Machine-learning estimates, not calculations

Task: estimate the estimated r²SCAN+rVV10 result for Pm-3m CoAl(110) on P4mm BaTiO3(110) (remark: this method failed a lab check: work of separation).
Answer: work of interfacial separation 1.28 J m⁻²

Q: What does estimated r²SCAN+rVV10 give for CrB4(001) (Pnnm) on ZnS(110) (F-43m) (remark: this method failed a lab check: work of separation)?
A: The work of interfacial separation is 1.42 J m⁻².

Task: estimate the estimated r²SCAN+rVV10 result for Nb2AlC(0001) (P63/mmc) on PdTe2(0001) (P-3m1).
Answer: work of interfacial separation 2.97 J m⁻²

Q: What does estimated r²SCAN+rVV10 give for I4/mmm MoSi2(001) on I4/mcm Zr2Ni(101)?
A: The work of interfacial separation is 4.23 J m⁻².

Task: estimate the estimated r²SCAN+rVV10 result for the HfSi(210) (FeB structure)/Ce(001) interface (remark: this method has passed no lab check, and failed one on pairs that react).
Answer: work of separation (WoS) 2.46 J m⁻²

Task: estimate the estimated r²SCAN+rVV10 result for NbSb2(20-1) (C2/m) on Mo3Te4(10-11) (R-3).
Answer: work of interfacial separation 0.69 J m⁻²

Q: What does estimated r²SCAN+rVV10 give for Pt(100) (Fm-3m) on ZnSb(100) (Pbca) (remark: this method failed a lab check: work of separation)?
A: The work of interfacial separation is 3.28 J m⁻².

Q: What does estimated r²SCAN+rVV10 give for TiO2(110) (P42/mnm) on CuRhO2(10-14) (R-3m)?
A: The work of interfacial separation is 2.58 J m⁻².

Q: What does estimated r²SCAN+rVV10 give for Sm(0001) (P63/mmc) on HfS2(0001) (P-3m1) (remark: this method failed a lab check: work of separation)?
A: The work of interfacial separation is 2.63 J m⁻².

Q: What does estimated r²SCAN+rVV10 give for NdTe(100) (Fm-3m) on Xe(111) (Fm-3m) (remark: this method failed a lab check: work of separation)?
A: The work of interfacial separation is 0.13 J m⁻².

Task: estimate the estimated r²SCAN+rVV10 result for Co2Si(100) (Pnma) on YZn(110) (Pm-3m).
Answer: work of interfacial separation 4.19 J m⁻²

Q: What does estimated r²SCAN+rVV10 give for Pm-3m TmAu(111) on Fm-3m ScS(100)?
A: The work of interfacial separation is 1.33 J m⁻².

Q: What does estimated r²SCAN+rVV10 give for Zr2Ni(211) (I4/mcm) on Ba2NF(01-12) (R-3m) (remark: this method failed a lab check: work of separation)?
A: The work of interfacial separation is 0.98 J m⁻².

Task: estimate the estimated r²SCAN+rVV10 result for ZrMo2(111) (Fd-3m) on Nb2O5(100) (C2/c) (remark: this method failed a lab check: work of separation).
Answer: work of interfacial separation 3.7 J m⁻²

Q: What does estimated r²SCAN+rVV10 give for Zr5Si3(10-10) (P63/mcm) on LaGaO3(100) (Pnma) (remark: this method failed a lab check: work of separation)?
A: The work of interfacial separation is 2.99 J m⁻².

Q: What does estimated r²SCAN+rVV10 give for P-3m1 TiSe2(0001) on R3m RbIO3(11-20) (remark: this method failed a lab check: work of separation)?
A: The work of interfacial separation is 0.25 J m⁻².

Q: What does estimated r²SCAN+rVV10 give for SrHg(111) (Pm-3m) on Ta5Si3(101) (I4/mcm)?
A: The work of interfacial separation is 2.08 J m⁻².

Q: What does estimated r²SCAN+rVV10 give for CrO2(100) (P42/mnm) on TaRu(101) (P4/mmm)?
A: The work of interfacial separation is 3.7 J m⁻².

Q: What does estimated r²SCAN+rVV10 give for TiRu(100) (Pm-3m) on Hf3AlN(001) (Cmcm)?
A: The work of interfacial separation is 5.26 J m⁻².

Task: estimate the estimated r²SCAN+rVV10 result for Cs2O(10-14) (R-3m) on MnO2(100) (P42/mnm).
Answer: work of interfacial separation 0.93 J m⁻²

Task: estimate the estimated r²SCAN+rVV10 result for RuO2(100) (P42/mnm) on ZrSe3(001) (P21/m) (remark: this method failed a lab check: work of separation).
Answer: work of interfacial separation 0.32 J m⁻²

Task: estimate the estimated r²SCAN+rVV10 result for Pm-3n Cr3Si(110) on F-43m SiC(110) (remark: this method failed a lab check: work of separation).
Answer: work of interfacial separation 4.61 J m⁻²

Q: What does estimated r²SCAN+rVV10 give for ThNi2(0001) (P6/mmm) on Rh(100) (Fm-3m)?
A: The work of interfacial separation is 4.43 J m⁻².

Task: estimate the estimated r²SCAN+rVV10 result for CaZrO3(100) (Pnma) on LaScO3(001) (Pnma).
Answer: work of interfacial separation 2.88 J m⁻²